According to ML-r2SCAN, orthorhombic Sc$_3$PtAu (Cmcm) has a Drude plasma energy ħΩ_p of 3.5 eV.